Ca2YPd4Sn3 intermetallic in P-4m2
functional: ML-r²SCAN
optical reflectivity R at 650 nm: 56 %

BaGe3O4 in P-62c
functional: ML-r²SCAN
electron effective mass in the ab plane: 1.3 m_0

Sr4Al3ZnFe2 intermetallic in Imm2
functional: ML-r²SCAN
Young's modulus E: 51 GPa

gold scandium telluride (AuScTe3) in Cmcm
functional: ML-r²SCAN+rVV10
imaginary dielectric function ε_2 (interband only) at 5 eV: 7.2

ordered MgTe0.5Se0.5 in I-42d
functional: ML-r²SCAN
m_h (∥ ab): 1.2 m_0

AuGeLa3S7 in P6_3
functional: ML-r²SCAN
maximum longitudinal piezoelectric coefficient e_33*: 0.5 C m⁻²

La2Lu3Mg5Ni10 intermetallic in Amm2
functional: ML-r²SCAN
stiffness coefficient c66: 39 GPa

scandium barium selenide (Sc5BaSe5) in C2/m
functional: ML-r²SCAN+rVV10
abs. cross section per particle volume (small sphere in water, 400–700 nm): 23 μm²/μm³